These calculated values have been blurred a little, so none is exact

When K on interstitial sites [+1] in GaP in F-43m (zinc-blende) is calculated with approximate r2SCAN, the migration barrier (in all three dimensions) is 1.02 eV.